Estimates for ideal, clean interfaces

Im-3m Li(100) on P4/mmm FePd(001) / ML-estimated r²SCAN+rVV10 / work of separation 2.5 J/m2
ZrSi (010)/BaSe (100) / ML-estimated r²SCAN+rVV10 (remark: this method failed a lab check: work of separation) / work of separation 0.5 J/m2
P63/mmc NiSb(10-10) on Pmc21 InGaN2(100) [wurtzite (11-20)] / ML-estimated r²SCAN+rVV10 (remark: this method failed a lab check: work of separation) / work of separation 1.6 J/m2
P63/mmc WB2(0001) on Fm-3m Ir2P(100) / ML-estimated r²SCAN+rVV10 / work of separation 6.8 J/m2
Ta5Ge3 (110)/CaGeN2 (110) / ML-estimated r²SCAN+rVV10 (remark: this method failed a lab check: work of separation) / work of separation 3.3 J/m2
Zr2Si (101)/SiTe2 (0001) / ML-estimated r²SCAN+rVV10 / work of separation 2.5 J/m2
NdCd (110)/PbO (100) / ML-estimated r²SCAN+rVV10 (remark: this method failed a lab check: work of separation) / work of separation 0.8 J/m2
P4/mbm Nb3B2(110) on P63/mmc Sm(0001) / ML-estimated r²SCAN+rVV10 / work of separation 3.6 J/m2